Surrogate-model predictions for known or invented materials (not simulated directly)

Compound & Symmetry & Functional & v$_m$ [km s⁻¹] \\
\hline
Pb5(PO4)3F & P63/m & ML-r2SCAN meta-GGA & 2.2 \\